Surrogate-model predictions

We ran estimated r2SCAN+rVV10 on hexagonal Ru (10-11) deposited on SiO2 (101) [I-42d] (remark: this method failed a lab check: work of separation) and found that its work of separation is 2.25 J/m².
We ran estimated r2SCAN+rVV10 on α-Pt2Si (101) deposited on cubic GaAs (110) (remark: this method failed a lab check: work of separation) and found that its work of separation is 1.5 J/m².
We ran estimated r2SCAN+rVV10 on B2 ErMg (111) deposited on orthorhombic SrCaSn (100) (remark: this method failed a lab check: work of separation) and found that its work of separation is 1.39 J/m².
When cubic DyH2 (111) deposited on tetragonal Ti2N (110) is calculated with estimated r2SCAN+rVV10, the work of separation is 2.36 J/m².
We ran estimated r2SCAN+rVV10 on I41/a AgTcO4(112) on P63mc CdS(11-20) and found that its work of separation is 0.66 J/m².
When tetragonal Ta5Ge3 (110) deposited on rhombohedral RbTmO2 (10-14) is calculated with estimated r2SCAN+rVV10 (remark: this method failed a lab check: work of separation), the work of separation is 1.83 J/m².
When cubic ZrRu (110) deposited on cubic ZnSe (110) is calculated with estimated r2SCAN+rVV10 (remark: this method failed a lab check: work of separation), the work of separation is 2.16 J/m².
We ran estimated r2SCAN+rVV10 on hexagonal LiPd (10-10) deposited on bcc Mo (100) and found that its work of separation is 3.54 J/m².
We ran estimated r2SCAN+rVV10 on cubic Ca (110) deposited on tetragonal Sn (100) and found that its work of separation is 1.9 J/m².
When Fm-3m HoS(100) on P4/nmm ZrSiS(001) is calculated with estimated r2SCAN+rVV10, the work of separation is 1.02 J/m².
When Y(0001) on MoC(10−10) (tungsten carbide structure) is calculated with estimated r2SCAN+rVV10 (remark: this method has passed no lab check, and failed one on pairs that react), the work of separation is 4.24 J/m².
When cubic YPd3 (110) deposited on hexagonal Co (10-11) is calculated with estimated r2SCAN+rVV10, the work of separation is 3.15 J/m².
When Cmcm SrSn(010) on Pnma Pt3Ge2(100) is calculated with estimated r2SCAN+rVV10, the work of separation is 1.99 J/m².
When CsCl-type YbIn (100) deposited on orthorhombic V2B3 (010) is calculated with estimated r2SCAN+rVV10, the work of separation is 3.15 J/m².
We ran estimated r2SCAN+rVV10 on rhombohedral LaCuO2 (01-12) deposited on ilmenite-type CaSnO3 (01-12) and found that its work of separation is 1.1 J/m².
We ran estimated r2SCAN+rVV10 on orthorhombic CoB (110) deposited on trigonal MgCl2 (0001) (remark: this method failed a lab check: work of separation) and found that its work of separation is 0.32 J/m².
When Pm-3n Nb3Ge(110) on F-43m CuCl(110) is calculated with estimated r2SCAN+rVV10 (remark: this method failed a lab check: work of separation), the work of separation is 2.55 J/m².
We ran estimated r2SCAN+rVV10 on rhombohedral NaInS2 (10-14) deposited on PbFCl-type NdSF (001) and found that its work of separation is 0.91 J/m².
We ran estimated r2SCAN+rVV10 on Au (001) on a MgCO3 (10−14) substrate (remark: this method failed a lab check: a work of adhesion's change between two substrates) and found that its work of separation is 0.45 J/m².
We ran estimated r2SCAN+rVV10 on tetragonal InPS4 (100) deposited on monoclinic CaGa4O7 (100) and found that its work of separation is 1.08 J/m².
When monoclinic Ga4GeO8 (20-1) deposited on tetragonal BaHI (001) is calculated with estimated r2SCAN+rVV10, the work of separation is 0.33 J/m².
We ran estimated r2SCAN+rVV10 on Cmcm TiSi2(021) on Pnma P2O5(100) (remark: this method failed a lab check: work of separation) and found that its work of separation is 0.25 J/m².
We ran estimated r2SCAN+rVV10 on Pm-3m FeRh(111) on R-3m MoB2(10-11) and found that its work of separation is 4.42 J/m².
When orthorhombic MoP2 (010) deposited on rutile IrO2 (110) is calculated with estimated r2SCAN+rVV10, the work of separation is 2.34 J/m².